| formula | symmetry | case | functional | remark | result |
|---|---|---|---|---|---|
| sodium lithium neptunium oxide Na2LiNpO4 | No. 10 | - | ML-r2SCAN | - | mh* 13.4 mₑ |
| PdCu3/gallium arsenide (001) | - | - | ML-r2SCAN with HSE06 band edges | this method failed a lab check | electron injection barrier 0.69 eV |
| holmium iridium silicide Ho8Ir7Si | No. 221 | - | ML-r2SCAN | - | B0 135 GPa |
| a-P0.9Hf0.1O2.45/gallium nitride heterojunction | - | - | ML-r2SCAN with hybrid band edges | a learned potential made the glass; this method failed a lab check | conduction band offset (P0.9Hf0.1O2.45 relative to GaN) 4.81 eV |
| Ni(BF4)2 | P-3m1 | - | ML-HSE06 | - | predicted energy gap 6.67 eV |
| Pd | - | Se as a dilute alloying solute | ML-r2SCAN | - | ΔH_sol (elemental solute reference) -0.06 eV |
| Al2SeF4 | No. 10 | - | ML-r2SCAN+rVV10 | - | predicted energy gap 2.20 eV |
| MoIr/aluminum phosphide (110) | - | - | ML-r2SCAN | - | specific interfacial energy 1.17 J m-2 |
| TlBa3HfNb3O13 | R3 | - | ML-r2SCAN | - | ΔHf -3.09 eV per atom |
| Mg-Co-In compound Mg2CoIn | No. 194 | - | ML-r2SCAN | - | plasma frequency 2.73 eV |
| Ag2AuGe2Si3P6 | I-42m | temperature: 300 | ML-r2SCAN | - | average LTC at 300 K excluding isotope scattering, from r2SCAN Boltzmann transport calculations 0.73 W/mK |
| Mg15WGe16O48 | Pnma | - | ML-r2SCAN | - | ΔHf -2.22 eV per atom |
| CaBe(CO3)2 | No. 113 | at T = 300 K | ML-r2SCAN+rVV10 | - | phonon thermal conductivity of the isotopically pure crystal 3.7 W/mK |
| 1L bismuth oxyiodide contacted by vanadium nitride (100) | - | - | ML-r2SCAN+rVV10 | - | unrelaxed W_sep 0.39 J m-2 |
| sodium mercury chloride NaHgCl3 | No. 2 | (01-1) surface | ML-r2SCAN+rVV10 | - | γ_surf 0.21 J m-2 |
| bcc sodium(100) contact on trigonal CaIr2P2(10-10) | - | - | ML-r2SCAN+rVV10 with HSE06 band edges | this method failed a lab check | electron injection barrier 0.44 eV |